Estimated by a model fitted to DFT

Crystal, Method, Remark, Result
film of Pm-3m NbIr3(111) on P2_1/m ZrSe3(001), ML-estimated r²SCAN+rVV10, this method failed a lab check: work of separation, work per unit area to separate the interface into two free surfaces 1.7 J/m²
Ba(110) coating on CrB-type NbB(010), ML-estimated r²SCAN+rVV10, "this method has passed no lab check, and failed one on pairs that react", reversible work per unit area to separate the interface into two free surfaces 1.6 J/m²